Machine-learning estimates for materials that may not exist.

With ML-DFT-r2SCAN, we obtain for AlAs(110) with an YAg overlayer an interface energy of -0.7 J/m².
With ML-DFT-r2SCAN, we obtain for ZnO(0001) with a Ti2N overlayer an interface energy of -2.8 J/m².